compound & space group & system & method & remark & result \\
\hline
Re2P3IrS3 & I422 & - & ML-DFT-r2SCAN & - & average electron effective mass 0.74 m_0 \\
C14H6F2O2 & P-1 & - & ML-r²SCAN+rVV10 & - & average electron effective mass 4.4 m_0 \\
CuBe7Al & I41md & - & ML-DFT-r2SCAN & - & modulus of rigidity (G) 111 GPa \\
Zn3(VTe4)2 & C2 & - & ML-DFT-r2SCAN & - & average electron effective mass 1.94 m_0 \\
ZnInGaO4 & R3m & - & ML-DFT-r2SCAN & - & direction-averaged coefficient of linear thermal expansion (CLTE) at 300 K 5.5 ppm/K \\
VNi3Pt3 & R3m & - & ML-DFT-r2SCAN & - & ΔHf -0.27 eV/atom \\
Ca5S4Se & Immm & - & ML-r²SCAN+rVV10 & - & average electron effective mass 0.43 m_0 \\
a-B33.3Na3.6P3.2O59.8 & - & - & ML-r²SCAN+rVV10 & a learned potential made the glass & density (d) 2.09 g cm⁻³ \\
a-Si–Al–O–N (28 at.% Si, 8.8 at.% Al, 51.2 at.% O and 12 at.% N) & - & - & ML-DFT-r2SCAN & a learned potential made the glass & formation energy per atom (ΔEf) -2.53 eV/atom \\
interface of In0.8125Ga0.1875As0.6875P0.3125 with Zn0.625Cd0.375S0.5Se0.5 grown on InP(110) & - & - & ML-HSE06+SOC & this method failed a lab check & VBO (In0.8125Ga0.1875As0.6875P0.3125 relative to Zn0.625Cd0.375S0.5Se0.5) 0.94 eV \\
Al10BiSbP8 & P-1 & (11-1)-oriented surface & ML-r²SCAN+rVV10 & - & VBM depth below vacuum 5.15 eV \\
KAg2BO3 & Pmmn & Ba dopant on a K site (BaK), at the defect's most favorable μ limit & ML-r²SCAN with HSE06 band edges & further charges may be stable & defect formation energy at mid-gap 0.70 eV \\
ML SnO/Ta2Se interface & - & - & ML-r²SCAN+rVV10 with HSE06 band edges & this method failed a lab check & electron barrier height 1.64 eV \\
Gd6TeO12 & Pa-3 & - & ML-DFT-r2SCAN & - & mh* 7.0 m_0 \\
Ba2AlNbO6 & P63/mmc & - & ML-DFT-r2SCAN & - & estimated band-gap energy 3.10 eV \\
CdSn2GeSe4 & R3m & Br dopant on a Se site (BrSe), at the defect's most favorable μ limit & ML-r²SCAN with HSE06 band edges & further charges may be stable & defect formation energy at mid-gap 0.58 eV \\
Ti4Al2C3 & P-3m1 & - & ML-DFT-r2SCAN & - & electron-phonon resistivity at 300 K 28.8 uOhm cm \\
SbB3S6 & P-1 & Dy on Sb's site & ML-DFT-HSE06 & further charges may be stable; 4f levels left out & charge-state transition level (0/+) referenced to the VBM 0.26 eV \\
Bi2GeSe5 & C2/c & vacancy on the Bi sublattice (VBi), at the defect's most favorable μ limit & ML-r²SCAN+rVV10 with HSE06 band edges & further charges may be stable & defect formation energy at mid-gap 0.94 eV \\
amorphous SiO2–HfO2 dielectric stack incorporating a layer of Th–Ti–O with cation fractions of 75% Th and 25% Ti & - & - & ML-DFT-r2SCAN & a learned potential made the glass; this method failed a lab check; the HfO2 is largely crystalline & threshold voltage shift ΔVth -0.299 V \\
film of CoF2(100) [P42/mnm] on BaAgSb(10-10) [P63/mmc] & - & - & ML-r²SCAN+rVV10 & this method failed a lab check & ideal work of separation (W_sep) 0.76 J/m² \\
LiLa(SeO4)2 & I-4 & - & ML-PBE0 & - & electronic contribution to the dielectric constant 3.05 \\
AgLiAl2S4 & I-42m & - & ML-DFT-r2SCAN & - & static dielectric constant κ 7.0 \\
film of Na(100) [Im-3m] on Co2B(101) [I4/mcm] & - & - & ML-r²SCAN+rVV10 & this method failed a lab check & ideal work of separation (W_sep) 1.44 J/m² \\